Rough figures, taken from calculations and perturbed at random.

Applied to Ge/ZnSe0.875Te0.125 on GaAs(110), approximate HSE06 + spin-orbit coupling gives the valence band discontinuity ΔEv (positive if higher in Ge) as about 1.19 eV.
Approximate dielectric-dependent hybrid + spin-orbit coupling puts the valence band discontinuity ΔEv (positive if higher in KTaO₃) for the junction between KTaO₃ and K₀.₅Ag₀.₅Ta₀.₅Nb₀.₅O₃, pseudomorphic on NdScO₃(001) at about -0.25 eV.
Here the valence band discontinuity ΔEv (positive if higher in ZnTe) for the junction between ZnTe and CdS₁₋ₓSeₓ (x = 0.5625), pseudomorphic on ZnTe(001) is given by approximate HSE06 + spin-orbit coupling as 0.92 eV.
Checked the approximate HSE06 + spin-orbit coupling valence band discontinuity ΔEv (positive if higher in InP) for the junction between InP and GaAs₁₋ₓSbₓ (x = 0.5625), pseudomorphic on InP(001) and got -0.91 eV.
Checked the approximate HSE06 + spin-orbit coupling valence band discontinuity ΔEv (positive if higher in Si₀.₀₆₂₅Ge₀.₉₃₇₅) for Si0.0625Ge0.9375/Cd0.0625Mg0.9375S on Ge(110) and got 3.1 eV.
Approximate dielectric-dependent hybrid + spin-orbit coupling predicts the valence band discontinuity ΔEv (positive if higher in La₀.₅Y₀.₅ScO₃) for the junction between LaₓY₁₋ₓScO₃ (x = 0.5) and KTaO₃, pseudomorphic on La₀.₅Y₀.₅ScO₃(001) to be -0.2 eV.
Q: What is the approximate HSE06 + spin-orbit coupling valence band discontinuity ΔEv (positive if higher in In₀.₀₆₂₅Al₀.₄₃₇₅Ga₀.₅Sb) for the junction between In₀.₀₆₂₅Al₀.₄₃₇₅Ga₀.₅Sb and GaSb, pseudomorphic on Al₀.₉₃₇₅Ga₀.₀₆₂₅Sb(001)? A: about -0.09 eV.
Density functional theory with approximate HSE06 + spin-orbit coupling puts the valence band discontinuity ΔEv (positive if higher in Al₀.₁₈₇₅Ga₀.₈₁₂₅As₀.₈₇₅P₀.₁₂₅) for the junction between Al₀.₁₈₇₅Ga₀.₈₁₂₅As₀.₈₇₅P₀.₁₂₅ and GaAs₁₋ₓPₓ (x = 0.4375), pseudomorphic on GaAs(110) at about -0.17 eV.
Q: What is the approximate HSE06 + spin-orbit coupling valence band discontinuity ΔEv (positive if higher in Si₀.₁₂₅Ge₀.₈₇₅) for Si0.125Ge0.875/Si0.78125Ge0.15625Sn0.0625 on Si0.25Ge0.75(001)? A: 0.41 eV.
With approximate dielectric-dependent hybrid + spin-orbit coupling, the valence band discontinuity ΔEv (positive if higher in NaTaO₃) for the junction between NaTaO₃ and NaNbO₃, pseudomorphic on NaTaO₃(001) is -0.33 eV.
